Estimated by a model fitted to DFT

Formula & Method & Remark & Ideal work of separation [J/m^2] \\
\hline
ZnSe(110) [F-43m]/KO(110) [Cmce] junction & ML-r2SCAN+rVV10 & - & 0.44 \\
MoO2(10-1) [P21/c]/K2Pt(110) [Fm-3m] junction & ML-r2SCAN+rVV10 & this method failed a lab check: work of separation & 0.95 \\
Pm-3m ErMg(110) on R-3m Bi(0001) & ML-r2SCAN+rVV10 & - & 1.52 \\
CuPd(110) bonded to zircon-type HfSiO4(101) & ML-r2SCAN+rVV10 & this method failed a lab check: a work of adhesion's change between two substrates & 1.31 \\
TiTe2(0001) [P-3m1]/MgAl2C2(10-11) [P-3m1] junction & ML-r2SCAN+rVV10 & this method failed a lab check: work of separation & 0.71 \\
P63/mmc Dy(0001) on I41md NbP(101) & ML-r2SCAN+rVV10 & - & 3.96 \\
P42/mnm TaO2(100) on F-43m BAs(100) & ML-r2SCAN+rVV10 & this method failed a lab check: work of separation & 0.74 \\
NiGe(001) [Pnma]/Ag2BaSnS4(010) [I222] junction & ML-r2SCAN+rVV10 & this method failed a lab check: work of separation & 0.88 \\
NiSi2(111) [Fm-3m]/Hf2Te(001) [C2/m] junction & ML-r2SCAN+rVV10 & - & 1.45 \\
R-3c FeBO3(10-14) on Cmcm Al2TiO5(010) & ML-r2SCAN+rVV10 & - & 0.81 \\
CoGe2(201) [Cmce]/V3Si(110) [Pm-3n] junction & ML-r2SCAN+rVV10 & - & 4.26 \\
AgAlTe2(101) [I-42d]/SrTiO3(110) [Pm-3m] junction & ML-r2SCAN+rVV10 & - & 0.98 \\
R-3m KLaO2(10-14) on Fm-3m KCl(110) & ML-r2SCAN+rVV10 & - & 0.38 \\
Ta6S(10-1) [C2/c]/W(100) [Pm-3n] junction & ML-r2SCAN+rVV10 & - & 4.89 \\
Ca(111) on NiSi2(111) (fluorite structure) & ML-r2SCAN+rVV10 & this method has passed no lab check, and failed one on pairs that react & 2.71 \\
Fd-3m LaNi2(110) on Fm-3m Cu(100) & ML-r2SCAN+rVV10 & - & 3.17 \\
MoO2(10-1) [P21/c]/RbLuO2(0001) [R-3m] junction & ML-r2SCAN+rVV10 & this method failed a lab check: work of separation & 0.67 \\
Ir2Si(010) [Pnma]/MnGa(001) [P4/mmm] junction & ML-r2SCAN+rVV10 & - & 4.44 \\
Pt(111) [Fm-3m]/ZrTe3(001) [P21/m] junction & ML-r2SCAN+rVV10 & - & 1.51 \\
NbB(001) [Cmcm]/GaF3(0001) [R-3c] junction & ML-r2SCAN+rVV10 & this method failed a lab check: work of separation & 2.5 \\
ThN(100) [Fm-3m]/NdTe(100) [Fm-3m] junction & ML-r2SCAN+rVV10 & - & 1.14 \\
Pnma YScO3(100) on Pnma LaGaO3(100) & ML-r2SCAN+rVV10 & - & 3.06 \\
Pd2Si(10-10) [P-62m]/Y2BiO2(101) [I4/mmm] junction & ML-r2SCAN+rVV10 & - & 1.45 \\
Li3Sb(110) [Fm-3m]/RbLaSe2(10-14) [R-3m] junction & ML-r2SCAN+rVV10 & - & 0.74 \\
YGe3(010) [Cmcm]/BaMg2P2(0001) [P-3m1] junction & ML-r2SCAN+rVV10 & this method failed a lab check: work of separation & 1.43 \\
GeTe(110) [Fm-3m]/As2Se3(010) [P21/c] junction & ML-r2SCAN+rVV10 & - & 0.38 \\
NiS(02-21) [R3m]/KLuS2(10-14) [R-3m] junction & ML-r2SCAN+rVV10 & this method failed a lab check: work of separation & 0.66 \\
Cmce P(010) on Fm-3m MgSe(100) & ML-r2SCAN+rVV10 & - & 0.31 \\
Immm V3B4(110) on Fd-3m Ti2C(100) & ML-r2SCAN+rVV10 & - & 4.2 \\
Ti2AlN(0001) [P63/mmc]/Sr2B2O5(100) [P21/c] junction & ML-r2SCAN+rVV10 & this method failed a lab check: work of separation & 1.04 \\
LaPb3(111) [Pm-3m]/Co(111) [Fm-3m] junction & ML-r2SCAN+rVV10 & - & 2.51 \\
Pm-3n Nb3Ge(100) on F-43m GaAs(100) & ML-r2SCAN+rVV10 & this method failed a lab check: work of separation & 2.74 \\